Machine-learning estimates, not calculations

We ran ML-estimated r2SCAN+rVV10 on tetragonal CuAu(101) on tetragonal ZrH2(101) and found that its interfacial work of separation is 2.25 J m⁻².

We ran ML-estimated r2SCAN+rVV10 on L21 Co2MnSn(111) on cubic TiRu(111) and found that its interfacial work of separation is 5.39 J m⁻².

We ran ML-estimated r2SCAN+rVV10 on antifluorite Rh2P(110) on orthorhombic Pd3B(010) and found that its interfacial work of separation is 2.62 J m⁻².

When fluorite-type DyH2(111) on hexagonal InN(0001)A is calculated with ML-estimated r2SCAN+rVV10 (remark: this method failed a lab check: work of separation), the interfacial work of separation is 2.22 J m⁻².

We ran ML-estimated r2SCAN+rVV10 on cubic YMg(100) on face-centered cubic Ag(110) and found that its interfacial work of separation is 2.48 J m⁻².

We ran ML-estimated r2SCAN+rVV10 on P63/mmc Co(0001) on C2/m CuAl(001) and found that its interfacial work of separation is 3.36 J m⁻².

When cubic SrTl(110) on cubic TaIr3(110) is calculated with ML-estimated r2SCAN+rVV10, the interfacial work of separation is 3.39 J m⁻².

We ran ML-estimated r2SCAN+rVV10 on an Os(0001)/polar orthorhombic hafnia-type ZrO2(100) stack (remark: this method failed a lab check: a work of adhesion's change between two substrates) and found that its interfacial work of separation is 1.82 J m⁻².

When P4/mmm NbIr(110) on I4/mmm La2BiO2(103) is calculated with ML-estimated r2SCAN+rVV10, the interfacial work of separation is 2.27 J m⁻².

When P4/mmm BaNb7O9(001) on P-3m1 Ag2F(10-10) is calculated with ML-estimated r2SCAN+rVV10, the interfacial work of separation is 1.68 J m⁻².

We ran ML-estimated r2SCAN+rVV10 on F-43m ErNiSb(110) on P63/mmc LiO(10-12) and found that its interfacial work of separation is 3.2 J m⁻².

When cubic PmPo(100) on cubic AlSb(100) is calculated with ML-estimated r2SCAN+rVV10 (remark: this method failed a lab check: work of separation), the interfacial work of separation is 1.27 J m⁻².

When an Au(111)/NbB(111) stack is calculated with ML-estimated r2SCAN+rVV10 (remark: this method has passed no lab check, and failed one on pairs that react), the interfacial work of separation is 2.87 J m⁻².

We ran ML-estimated r2SCAN+rVV10 on fcc Cu(100) on cubic LaNi2(100) and found that its interfacial work of separation is 3.29 J m⁻².

We ran ML-estimated r2SCAN+rVV10 on Cu3Au(111) on VC(110) (rock salt structure) (remark: this method has passed no lab check, and failed one on pairs that react) and found that its interfacial work of separation is 3.39 J m⁻².

We ran ML-estimated r2SCAN+rVV10 on tetragonal MnIr(101) on cubic InSb(110) (remark: this method failed a lab check: work of separation) and found that its interfacial work of separation is 1.91 J m⁻².